Estimates, from a fitted model

# ML-estimated band gap [electronvolts]; ML-estimated thermal conductivity [W/(m K)]
Na2KP | 1.37, 1.68
Ni2SrS3 | 0.68, 2.01
Cs0.8Ag3.2O3 | 1.13, 0.88
GeSbTe3 | 0.43, 0.69
Tl2GeAs2Se6 | 1.32, 0.465
RhCsO2 | 1.68, 3.97
CsZr0.4Mo1.6O6 | 3.32, 1.53
Br2Cs2O6Ti | 3.85, 0.78
CoYbAgS3 | 1.31, 1.16
AsGd3.99S9Sm0.01Tl (Aea2) | 2.29, 0.72
BeMnTe2 | 2.00, 5.7
NiO0.67F0.33 (R-3m, No. 166) | 3.62, 14.7
FeCaTeS | 1.01, 1.97
SnTe0.7S0.3 | 0.43, 0.96
CdSI | 2.55, 0.79
Pb2Pr3Rb3O8 | 3.17, 1.12
GdCeO3 | 2.88, 2.61
ZnS0.6O0.4 | 2.97, 7.2
InCeSrS4 | 2.28, 1.16
Zn0.6Cd0.4In2Te4 | 1.36, 1.37
GaCoO3 | 2.10, 9.2
FeSi1.84Ge0.16 | 0.66, 10.2
Tl0.08SeGe0.92 | 1.24, 0.86
Zn3NbCs6I17 | 1.97, 0.373